Estimated by a model fitted to DFT

compound  symmetry  system  theory  remark  transition level ε(2+/0) measured from the VBM [eV]
rutile GeO2  P42/mnm  Ta on Ge's site next to interstitial Li  ML-HSE06  shallow levels aren't counted  3.73